Machine-learning estimates, not calculations

* P6/mmm ScB2(11-20) on Im-3m W(111): ML-predicted r2SCAN+rVV10 work of separation 4.27 J/m^2